Learned estimates of DFT results for possibly hypothetical materials.

[ML-DFT (r2SCAN)] GaNiSc (space group F-43m) (remark: probably metallic, and in good metals electrons carry most of the heat): minimum lattice thermal conductivity = 0.89 W/(m K)
[ML-DFT (r2SCAN)] Zr2NbZn3Ru6 (space group P-62m) (remark: probably metallic, and in good metals electrons carry most of the heat): minimum lattice thermal conductivity = 1.00 W/(m K)
[ML-r²SCAN+rVV10] Ba2Bi3Mg4O2 (space group I4/mmm) (remark: probably metallic, and in good metals electrons carry most of the heat): minimum lattice thermal conductivity = 0.510 W/(m K)
[ML-DFT (r2SCAN)] PuGa2 (space group Fd-3m) (remark: probably metallic, and in good metals electrons carry most of the heat): minimum lattice thermal conductivity = 0.610 W/(m K)
[ML-DFT (r2SCAN)] B2Co5MnTi2 (space group P4/mbm) (remark: probably metallic, and in good metals electrons carry most of the heat): minimum lattice thermal conductivity = 1.84 W/(m K)
[ML-DFT (r2SCAN)] ZrLa5N4 (space group C2/m) (remark: probably metallic, and in good metals electrons carry most of the heat): minimum lattice thermal conductivity = 0.668 W/(m K)
[ML-DFT (r2SCAN)] Y12Ni6Bi (space group Im-3) (remark: probably metallic, and in good metals electrons carry most of the heat): minimum lattice thermal conductivity = 0.550 W/(m K)
[ML-DFT (r2SCAN)] Y2Ni4Ge3As (space group P4mm) (remark: probably metallic, and in good metals electrons carry most of the heat): minimum lattice thermal conductivity = 0.96 W/(m K)
[ML-DFT (r2SCAN)] Ge10Mn12Si5Ti5 (space group R-3) (remark: probably metallic, and in good metals electrons carry most of the heat): minimum lattice thermal conductivity = 1.19 W/(m K)
[ML-DFT (r2SCAN)] Y2As4O9 (space group P-1): minimum lattice thermal conductivity = 0.810 W/(m K)
[ML-DFT (r2SCAN)] Co4NiPtZn2 (space group P2/c) (remark: probably metallic, and in good metals electrons carry most of the heat): minimum lattice thermal conductivity = 1.09 W/(m K)
[ML-DFT (r2SCAN)] TaW5 (space group Cmmm) (remark: probably metallic, and in good metals electrons carry most of the heat): minimum lattice thermal conductivity = 0.93 W/(m K)
[ML-DFT (r2SCAN)] Bi4Au2Ga (space group R-3m) (remark: probably metallic, and in good metals electrons carry most of the heat): minimum lattice thermal conductivity = 0.287 W/(m K)
[ML-DFT (r2SCAN)] AgPt3Sn4 (space group Cmce) (remark: probably metallic, and in good metals electrons carry most of the heat): minimum lattice thermal conductivity = 0.556 W/(m K)
[ML-r²SCAN+rVV10] AgIn5O8 (space group F-43m) (remark: probably metallic, and in good metals electrons carry most of the heat): minimum lattice thermal conductivity = 0.92 W/(m K)
[ML-DFT (r2SCAN)] CaFeZr (space group Imma) (remark: probably metallic, and in good metals electrons carry most of the heat): minimum lattice thermal conductivity = 0.675 W/(m K)
[ML-DFT (r2SCAN)] CaPdGeSi2 (space group I4mm) (remark: probably metallic, and in good metals electrons carry most of the heat): minimum lattice thermal conductivity = 0.85 W/(m K)
[ML-DFT (r2SCAN)] Hf3MnS2Sc3 (space group P-62m) (remark: probably metallic, and in good metals electrons carry most of the heat): minimum lattice thermal conductivity = 0.807 W/(m K)
[ML-DFT (r2SCAN)] Au4Ba2MgZn3 (space group P-4m2) (remark: probably metallic, and in good metals electrons carry most of the heat): minimum lattice thermal conductivity = 0.363 W/(m K)
[ML-DFT (r2SCAN)] natrochalcite-type Cu2H3O10RbS2: minimum lattice thermal conductivity = 1.15 W/(m K)
[ML-DFT (r2SCAN)] TaAl3SnBi4O15 (space group R3): minimum lattice thermal conductivity = 1.19 W/(m K)
[ML-DFT (r2SCAN)] CrB-type NdPt (remark: probably metallic, and in good metals electrons carry most of the heat): minimum lattice thermal conductivity = 0.445 W/(m K)
[ML-DFT (r2SCAN)] As3La2Rh4Sc (space group Cmm2) (remark: probably metallic, and in good metals electrons carry most of the heat): minimum lattice thermal conductivity = 0.723 W/(m K)
[ML-DFT (r2SCAN)] F6GdRh (space group R-3): minimum lattice thermal conductivity = 0.618 W/(m K)
[ML-DFT (r2SCAN)] AuBa8PdPt2 (space group P2/m) (remark: probably metallic, and in good metals electrons carry most of the heat): minimum lattice thermal conductivity = 0.217 W/(m K)
[ML-DFT (r2SCAN)] CaSn (space group Cmcm) (remark: probably metallic, and in good metals electrons carry most of the heat): minimum lattice thermal conductivity = 0.510 W/(m K)
[ML-DFT (r2SCAN)] CuTiZr (space group Imma) (remark: probably metallic, and in good metals electrons carry most of the heat): minimum lattice thermal conductivity = 0.90 W/(m K)
[ML-DFT (r2SCAN)] Ca6GaNi2 (space group Immm) (remark: probably metallic, and in good metals electrons carry most of the heat): minimum lattice thermal conductivity = 0.564 W/(m K)
[ML-DFT (r2SCAN)] CaCuGa2 (space group Cmcm) (remark: probably metallic, and in good metals electrons carry most of the heat): minimum lattice thermal conductivity = 0.814 W/(m K)
[ML-r²SCAN+rVV10] ZrPa2Se6 (space group R3): minimum lattice thermal conductivity = 0.382 W/(m K)
[ML-DFT (r2SCAN)] Be5Lu2Si15Y3 (space group Cmcm) (remark: probably metallic, and in good metals electrons carry most of the heat): minimum lattice thermal conductivity = 1.27 W/(m K)
[ML-DFT (r2SCAN)] AsNa3O9Sb2 (space group C222_1): minimum lattice thermal conductivity = 1.43 W/(m K)